## tetragonal CaIrSe (I4$_{1}$md)
ML-r2SCAN+rVV10 results
shear modulus: 30.1 GPa